Values estimated by a neural network for possibly hypothetical materials (not first-principles results)

When Zn2HgAsP in P-1 is calculated with ML-r²SCAN, the predicted band gap is 0.10 eV.